Surrogate-model predictions:

[ML-r²SCAN+rVV10 with HSE06 band edges] Ima2 Ba2In2O5(100) on Pm-3m CsCl(110): ΔE_v (Ba2In2O5 relative to CsCl) = 2.78 eV